Learned estimates of DFT results

crystal & space group & method & remark & result \\
\hline
Al$_{3}$In$_{4}$GaP$_{8}$ & C2/m & ML-r²SCAN+rVV10 & without LO-TO splitting & ω$_{max}$(Γ) 435 1/cm \\
CaAcCo$_{2}$As$_{2}$ & P-4m2 & ML-r²SCAN & - & bulk modulus 72 GPa \\